Surrogate-model predictions

Formula; Space group; System; Theory; Result
zinc-blende GaP; -; complex of one Al atom in place of a host Ga atom and Se substituting for P at nearest-neighbour separation; estimated HSE06; binding energy (positive if they attract) (Fermi level at the valence band's top) 0.02 eV
zinc-blende ZnS; F-43m; manganese interstitial beside titanium at a zinc site; ML-predicted HSE06; pair binding energy at total charge -1 0.7 eV
monoclinic ZrO2; -; interstitially diffusing Ni in charge state +3; ML-HSE06; migration barrier 3.25 eV
α-Al2O3; -; single O vacancy and Li substituting for Al side by side; estimated HSE06; energy released by the reaction Li_Al(-2) + v_O(0) → Li_Al–v_O(-2) 0.24 eV